Rough figures, taken from calculations and perturbed at random.

For the energy of the impurity replacing Ge in the third atomic layer of Si0.25Ge0.75 with respect to the main interface site for substitutional Ga on Ge or Si sites at the Ge/Si0.25Ge0.75(001) interface (1.59×10¹⁴ atoms/cm²) (remark: the alloy is an ordered stand-in), the approximate r2SCAN meta-GGA value is about 0.10 eV.
Our approximate r2SCAN meta-GGA estimate of the interstitial site energy at the interface, referenced to the main interface site for Cu as an interstitial at the interface of Al0.25Ga0.75As on GaAs(001) (1.56×10¹⁴ per cm²) is -0.04 eV.
Entry for interfacial B occupying Ga or In lattice sites in the In0.25Ga0.75N/GaN(0001) heterostructure (2.85×10¹⁴ atoms/cm²): approximate r2SCAN meta-GGA energy on the Ga site in the fifth atomic layer of GaN relative to the main interface site = 0.60 eV.
For a system consisting of interfacial Si occupying Al or Ga lattice sites in the Al0.25Ga0.75As/GaAs(001) heterostructure (1.56×10¹⁴ atoms/cm²), the approximate r2SCAN meta-GGA site energy when replacing gallium in the second atomic layer of Al0.25Ga0.75As, with the main interface site taken as zero is about 0.00 eV.
With exchange and correlation described by approximate HSE06 hybrid DFT, the ΔE vs. main interface site (Si site, Si interior) for substitutional B on Ge or Si sites at the Ge/Si(110) interface (1.59×10¹⁴ atoms/cm²) is about 0.5 eV.
The energy of the impurity replacing In in the third atomic layer of InP with respect to the main interface site obtained with approximate r2SCAN meta-GGA for interfacial Mg occupying Al or In lattice sites in the In0.5Al0.5As/InP(001) heterostructure (1.43×10¹⁴ atoms/cm²) is about 0.04 eV.
Our approximate HSE06 hybrid DFT estimate of the energy of the impurity replacing Ge in the third atomic layer of Si0.25Ge0.75 with respect to the main interface site for substitutional Se on Ge or Si sites at the Ge/Si0.25Ge0.75(001) interface (1.59×10¹⁴ atoms/cm²) (remark: the alloy is an ordered stand-in) is about 0.01 eV.
Method: approximate HSE06 hybrid DFT; property: relative energy of an interstitial in the bulk of In0.25Ga0.75As (main interface site as zero); structure: the In0.25Ga0.75As/GaAs(001) heterojunction with an interfacial Cu interstitial (1.56×10¹⁴ atoms/cm²); value: -0.2 eV.
The approximate r2SCAN meta-GGA data give the site energy when replacing gallium in the second atomic layer of GaSb, with the main interface site taken as zero for substitutional B on the Ga site at the InAs/GaSb(001) interface (1.33×10¹⁴ atoms/cm²) as about 0.0 eV.
According to approximate HSE06 hybrid DFT, the site energy when replacing silicon in the second atomic layer of Si0.75Ge0.25, with the main interface site taken as zero for B replacing Ge or Si at the interface between Si0.75Ge0.25 and the Si(001) substrate (1.69×10¹⁴ atoms/cm²) (remark: the alloy is an ordered stand-in) equals about -0.03 eV.
